Estimates, from a fitted model

# ML-estimated in-plane lattice constant [ångströms]; ML-estimated thermal conductivity κ [W/(cm K)]; ML-estimated melting point [K]; ML-estimated formation enthalpy [eV/atom]
HoAg3(RuO3)4 (Im-3): 8.05 0.0265 1400 -1.26
HoRh6Sb4 (P-6m2): 7.25 0.088 1700 -0.68
Sr3BH3O6 (P6_3/m): 8.84 0.0191 1300 -2.48
Mg1.8In0.2P0.72Ir5B2 (P4/mbm): 9.58 0.311 1900 -0.51
Mn2.5Fe0.5Ge0.83P0.17 (P6/mmm): 6.075 0.0468 1400 -0.21
DyBC3 (Pm-3m): 4.348 0.303 2200 -0.21
SmSn5Rh (P4/mmm): 4.934 0.158 1200 -0.55
B7As3IO13 (F-43c): 10.83 0.0432 890 -2.09
LaCoC2 (P4_1): 4.192 0.061 1800 -0.33
K3SeH (Pm-3m): 5.137 0.0167 900 -0.92
MgCoBi (F-43m): 5.975 0.125 1100 -0.08
PbPtY (P-62m): 7.73 0.126 1700 -0.93
Ta0.7155Nb4.0545Te4 (I4/m): 10.40 0.0311 1800 -0.46
Ba0.99Sm0.01TiO3 (P4mm): 3.923 0.0397 1900 -3.46
YbAu5 (P6/mmm): 5.652 0.65 1500 -0.38
Ti0.99V0.01Cu (P4/nmm): 3.090 0.386 1200 -0.10
C4Fe4Li (I4/m): 6.50 0.113 1500 0.04
Cs(Hf3O4)2 (R-3): 7.50 0.0325 2600 -3.04
Ce2Ti3 (I-43d): 8.99 0.0454 1200 -0.05
Sr0.85Ca0.15Cr2As2 (I4/mmm): 3.965 0.132 1600 -0.61
Cr0.26Mn0.74S (Fm-3m): 6.046 0.0249 1600 -0.96
TbSiCo4 (P6/mmm): 4.986 0.154 1700 -0.42
FeBrO (P4/nmm): 3.808 0.069 1000 -1.25
Rb4AlPBr12 (Fm-3m): 11.37 0.00400 680 -1.40
MnAs3H4S5.4O0.6N (R3): 9.67 0.0136 650 -0.38
BaNbS3 (P63/mmc): 5.968 0.0185 1600 -1.75
Zr2GeC (P63/mmc): 3.324 0.262 2400 -0.96
KBaF3 (Pm-3m): 4.781 0.0231 1300 -3.66
Nb3.71Fe0.29 (Pm-3n): 5.968 0.218 2200 0.00
NaNbZnO4 (P4_322): 6.40 0.0185 1400 -2.46
Al0.68Ga0.32As (P-43m): 5.489 0.191 1600 -0.54
Ho2Ni1.78In0.94Ge0.06 (P4/mbm): 7.75 0.180 1400 -0.56